Estimated by a model fitted to DFT

formula & theory & work of separation [J/m2] \\
\hline
Fm-3m Ir(111) on P63/mmc MnSb(10-11) & ML-r2SCAN+rVV10 & 3.32 \\
rhombohedral cadmium chloride (0001) grown on wurtz-stannite Cu2HgSiSe4(010) & ML-r2SCAN+rVV10 & 0.23 \\